Estimates, from a fitted model

Each compound, then its ML-estimated direct gap [eV]
Ba₁₄Pb₅O₂₄ is 2.62
Na₂Ta₄S₁₁ is 1.07
Sr₃Ag₂Sn₂Te₈ is 0.96
Na₃SbTe₃ is 1.57
AlS is 3.59
Sr₄PtTi₃O₁₂ (No. 2) is 2.60
PrHo₃O₆ is 5.82
BiS₀.₂₅Se₀.₇₅Cl is 1.81
SrMg2P2 is 2.77
PH₉AlC₃Br₃ is 5.28
ZnAuO is 1.76
Cs₂AgBiBr₃.₉I₂.₁ (No. 225) is 2.38
Na₂ZnSiS₄ is 4.45
Ca₅Nb₄O₁₅ is 4.45
RhSi₃As₃ is 1.38
CaSr₃Zr₄O₁₂ is 5.61
Na₂Pt₀.₀₄Pd₀.₉₆C₂ is 1.93
Rb₂Te₂O₇ (No. 227) is 2.61
Cr₂Tl₂S₃O is 1.31
GaP₀.₉₆As₀.₀₄ is 2.36
K2NiC2 is 2.02
Y₃InS₆ is 2.66
Ca₃(FeO₃)₂ (No. 58) is 2.47
RbYb2Ag3Se5 is 0.95
Ta₀.₅Hf₀.₂N₀.₅O₁.₈ is 3.27
Mn₂Re₂O₇ (No. 227) is 0.76
Mo₀.₉Si₀.₁WSe₄ (No. 194) is 1.46
Si₀.₀₄₆As₀.₁₈₉Ge₀.₇₅₆Sn₀.₀₀₉ (No. 227) is 0.72
Hf₀.₄Ta₀.₅N₀.₆O₁.₅ (No. 14) is 2.84
Al₁.₈₂Ga₀.₁₈O₃ is 8.08
IrGe₃P₃ is 1.61
Cmcm SrTmCu0.3Ag0.7Se3 is 2.35